Surrogate-model predictions

crystal	system	theory	remark	result
sinoite (Si2N2O)	Al_Si substitution paired with an extra, interstitial Cr atom	surrogate HSE06	shallow levels aren't counted	ε(0/-1) − E_V 4.56 eV
monoclinic HfO2	I at a site normally held by O as a nearest neighbour of Li substituting for Hf	ML-HSE06	shallow levels aren't counted	position of the +4/+2 level above the VBM 0.87 eV